Surrogate-model predictions

ordered Hf0.5Zr0.5O2 in Pc, Fe incorporated on the Hf sublattice paired with Mg incorporated on the Hf sublattice, an ordered alloy by surrogate HSE (remark: shallow levels aren't counted) -> (4−/3−) level's depth below the conduction band minimum 1.93 eV
zinc-blende ZnTe, F incorporated on the Te sublattice paired with Re incorporated on the Zn sublattice by ML-HSE (remark: shallow levels aren't counted) -> (−/0) level's depth below the conduction band minimum 0.57 eV